Surrogate-model predictions

| Crystal | Method | Remark | Interfacial work of separation [J/m2] |
|---|---|---|---|
| Pm-3m KTaO3(100) on P63/mmc MgMoN2(10-12) | ML-estimated r2SCAN+rVV10 | - | 0.79 |
| platinum (100) (Fm-3m) on a dinickel boride (110) (I4/mcm) substrate | ML-estimated r2SCAN+rVV10 | - | 4.36 |
| Cmcm HfSi2(001) on P63/mmc Ti(10-10) | ML-estimated r2SCAN+rVV10 | - | 4.1 |
| rhodium (111) (Fm-3m) on a sodium arsenide (0001) (P6_3/mmc) substrate | ML-estimated r2SCAN+rVV10 | this method failed a lab check: work of separation | 1.47 |